Values estimated by a neural network for possibly hypothetical materials (not first-principles results):

| Compound | Symmetry | Theory | Predicted E_gap [eV] |
|---|---|---|---|
| trigonal LaSi8Os3N3O | P-3m1 | ML-r2SCAN+rVV10 | 0.61 |
| tetragonal Mn2Rh9Zn | P4/mmm | ML-PBEsol | 0.00 |
| HfMg4TiGa2 | P4/mmm | ML-r2SCAN | 0.00 |
| orthorhombic LaAgInSn | Pmmm | ML-r2SCAN | 0.00 |
| orthorhombic Ba2NbN3 | Cmce | ML-r2SCAN | 2.24 |
| orthorhombic Y2ZnCdO5 | Pnnm | ML-r2SCAN+U | 2.13 |
| triclinic Sc4V9GaPd4 | P-1 | ML-r2SCAN | 0.00 |
| monoclinic Rb2CeP2S7 | C2 | ML-r2SCAN+rVV10 | 0.92 |